a-Ge₄₆Sb₂₃Se₂₆Te₅
functional: ML-r²SCAN
remark: a learned potential made the glass
static relative permittivity εr: 27.5

a-Ge₆₀S₁₆B₂₄
functional: ML-r²SCAN
remark: a learned potential made the glass
static relative permittivity εr: 19.7

amorphous 47.8Al₂O₃–29.2Y₂O₃–23HfO₂ (mol%)
functional: ML-r²SCAN
remark: a learned potential made the glass
static relative permittivity εr: 13.4

amorphous 68HfO₂–17SrO–15SiO₂ (mol%)
functional: ML-r²SCAN
remark: a learned potential made the glass
static relative permittivity εr: 14.8

amorphous 83SiO₂–12.3Na₂O–4.7Al₂O₃ (mol%)
functional: ML-r²SCAN
remark: a learned potential made the glass
static relative permittivity εr: 5.03

amorphous Ge52Zr33Zn8Bi7 oxide
functional: ML-r²SCAN
remark: a learned potential made the glass
static relative permittivity εr: 12.9

amorphous As89Ge11 oxide
functional: ML-r²SCAN
remark: a learned potential made the glass
static relative permittivity εr: 8.4

amorphous Al52Ca28Nb20 oxide
functional: ML-r²SCAN
remark: a learned potential made the glass
static relative permittivity εr: 12.0

a-Si₄₇Ta₃₅S₁₈
functional: ML-r²SCAN
remark: a learned potential made the glass
static relative permittivity εr: 17.2

amorphous 82.4SnO₂–9.9Al₂O₃–7.7GeO₂ (mol%)
functional: ML-r²SCAN
remark: a learned potential made the glass
static relative permittivity εr: 13.5

amorphous 44.8ZrO₂–31.7BaO–9.3B₂O₃–14.2HfO₂ (mol%)
functional: ML-r²SCAN
remark: a learned potential made the glass
static relative permittivity εr: 15.9

a-Si₀.₈₆B₀.₁₄O₀.₁₁₉N₁.₂₀₇
functional: ML-r²SCAN
remark: a learned potential made the glass
static relative permittivity εr: 8.0

a-Hf₀.₆Zr₀.₄O₁.₇₉₇N₀.₁₃₅
functional: ML-r²SCAN
remark: a learned potential made the glass
static relative permittivity εr: 22.1

amorphous 47.6SiO₂–22La₂O₃–30.5MgO (mol%)
functional: ML-r²SCAN
remark: a learned potential made the glass
static relative permittivity εr: 13.3

amorphous 62P₂O₅–38Al₂O₃ (mol%)
functional: ML-r²SCAN
remark: a learned potential made the glass
static relative permittivity εr: 4.64

amorphous 40.2B₂O₃–48.5SiO₂–11.4P₂O₅ (mol%)
functional: ML-r²SCAN
remark: a learned potential made the glass
static relative permittivity εr: 3.79

amorphous 50.8In₂O₃–38.7SnO₂–10.5Nb₂O₅ (mol%)
functional: ML-r²SCAN
remark: a learned potential made the glass
static relative permittivity εr: 17.1

amorphous Zr77Ta12La11 oxide
functional: ML-r²SCAN
remark: a learned potential made the glass
static relative permittivity εr: 23.8

amorphous 78SiO₂–11.6K₂O–6.7P₂O₅–3.7Na₂O (mol%)
functional: ML-r²SCAN
remark: a learned potential made the glass
static relative permittivity εr: 5.11

a-Se₄₄N₃₅H₁₇Al₄ (2.765 g/cc)
functional: ML-r²SCAN
remark: a learned potential made the glass
static relative permittivity εr: 10.7

amorphous Sn74Na17Ge9 oxynitride with 13% N
functional: ML-r²SCAN
remark: a learned potential made the glass
static relative permittivity εr: 14.9

a-Si₀.₇₁Ca₀.₁₉B₀.₁O₀.₂₉₂N₀.₉₇₈
functional: ML-r²SCAN
remark: a learned potential made the glass
static relative permittivity εr: 9.3

a-C₃₄Si₃₄H₃₂ (2.004 g/cc)
functional: ML-r²SCAN
remark: a learned potential made the glass
static relative permittivity εr: 6.74

a-Al₀.₇₈B₀.₂₂O₀.₆₂₉N₀.₅₈₁
functional: ML-r²SCAN
remark: a learned potential made the glass
static relative permittivity εr: 8.5